ML estimates for possibly hypothetical materials (not first-principles results):

crystal & space group & theory & ε″(633 nm) \\
\hline
Mn8V16Pd7Au & P21/c & ML-r²SCAN & 25.5 \\
gold platinum silicide Au2Pt2Si3 & Cmcm & ML-r²SCAN & 22.0 \\